# Neural-network predictions for real and hypothetical materials

## wurtzite-stannite copper zinc silicon selenide, Zn antisite on the Si site (ZnSi)
ML-r2SCAN with HSE06 band edges results
remark: further charges may be stable
transition level above valence band (0/-1): 0.08 eV

## orthorhombic SrSi₂O₅ in Pbam, O interstitial (Oᵢ)
ML-DFT-HSE06 results
remark: further charges may be stable
transition level above valence band (0/-1): 3.01 eV

## triclinic Li₄LuMgAsP₂ in P1, C on the P site (CP)
ML-DD-RSH-CAM results
remark: further charges may be stable
transition level above valence band (0/-1): 0.26 eV

## CdIn2GeAs4 in I-42m, Mg on In's site
ML-DFT-HSE06 results
remark: further charges may be stable
transition level above valence band (0/-1): 0.02 eV

## Rb2TlCdP3S10 in P312, Cd vacancy
ML-DD-RSH-CAM results
remark: further charges may be stable
transition level above valence band (0/-1): 1.16 eV

## cubic MgZn₂₆S₂₇ in F4̄3m, N on the S site (NS)
ML-r2SCAN+rVV10 with HSE06 band edges results
remark: further charges may be stable
transition level above valence band (0/-1): 0.31 eV

## monoclinic BaSrHf₂O₆ in C2/m, Hf vacancy defect (VHf)
ML-DFT-HSE06 results
remark: further charges may be stable
transition level above valence band (0/-1): 1.37 eV

## Tm2O2S in P-3m1, S on O's site
ML-r2SCAN with HSE06 band edges results
remark: further charges may be stable; 4f levels left out
transition level above valence band (0/-1): 4.14 eV

## orthorhombic Ca₇Al₂TeP₆ in C222₁, O on the P site (OP)
ML-DFT-HSE06 results
remark: further charges may be stable
transition level above valence band (0/-1): 1.81 eV

## rhombohedral MgS (magnesium monosulfide) in R3m, As on the S site (AsS)
ML-DFT-HSE06 results
remark: further charges may be stable
transition level above valence band (0/-1): 2.11 eV

## monoclinic RuSiO₆ in Cm, O vacancy defect (VO)
ML-DFT-HSE06 results
remark: further charges may be stable
transition level above valence band (0/-1): 2.61 eV

## monoclinic InTaS₄ in P2/c, N on the S site (NS)
ML-DFT-HSE06 results
remark: further charges may be stable
transition level above valence band (0/-1): 0.16 eV